Formula & Space group & System & Method & Remark & Result \\
\hline
Cu₃TaSeS₃ & R3m & - & ML-r²SCAN & - & bulk modulus 42.7 GPa \\
face-centered cubic Ag (100) on a trigonal GeO₂ (10-11) substrate & - & - & ML-r2SCAN+rVV10 with HSE06 band edges & this method failed a lab check & electron barrier 1.67 eV \\
ZrS₃ monolayer supported on VS₂ & - & - & ML-r2SCAN+rVV10 with HSE06 band edges & this method failed a lab check & electron barrier 0.95 eV \\
VSi₂–CdSe (10-10) interface & - & - & ML-r²SCAN & - & interface energy 1.61 J/m² \\
FePt3 & Pm-3m & Fe and Pt on each other's sites, charge: 0 & ML-r²SCAN & - & energy to exchange two nearby atoms 0.81 eV \\
Ti₅MnFe₈GeB₂ & R3m & - & ML-r²SCAN & - & plasma frequency 1.95 eV \\
Zr₂SnGeO₇ & P1 & - & ML-HSE06 & - & estimated band gap 3.49 eV \\
Ho₆Mn₂₃ & Fm-3m & - & ML-r²SCAN & - & bulk modulus 69 GPa \\
Ca₂SnGe₂ & P4/mbm & - & ML-r2SCAN, quasi-harmonic to first order & - & mean linear thermal expansion at 300 K by r2SCAN 18.4 10⁻⁶/K \\
tetragonal Hf₃Si₂ (100) on an orthorhombic TaVO₅ (100) substrate & - & - & ML-r2SCAN+rVV10 with HSE06 band edges & this method failed a lab check & electron barrier 0.04 eV \\
non-crystalline aluminum scandium titanium silicon oxide (Sc/(Al+Sc+Ti+Si) = 0.38, Ti/(Al+Sc+Ti+Si) = 0.09, Si/(Al+Sc+Ti+Si) = 0.08) & - & - & an ML model of a learned potential & - & density 3.30 g/cm³ \\
non-crystalline indium silicon tungsten oxide (Si/(In+Si+W) = 0.28, W/(In+Si+W) = 0.11) & - & - & ML-r2SCAN+rVV10 & a learned potential made the glass & density 5.67 g/cm³ \\
HfO₂ covered by crystalline Ta₃MoN₄, with 4.5 interfacial O atoms per nm² & - & - & ML-r²SCAN & a learned potential made the glass & unrelaxed work of separation 4.52 J/m² \\
Fm-3m Au(111) on Pnma Ca2Ge(011) & - & - & ML-r2SCAN+rVV10 with HSE06 band edges & this method failed a lab check & electron barrier 0.67 eV \\
Ge channel with a Ga₀.₆Al₀.₄O₁.₅ dielectric & - & - & ML-r2SCAN with hybrid band edges & a learned potential made the glass; this method failed a lab check & electron barrier 1.02 eV \\
RbF₂ & I4/mmm & Al_F center & ML-HSE06 & further charges may be stable & transition level above valence band (0/-1) 4.40 eV \\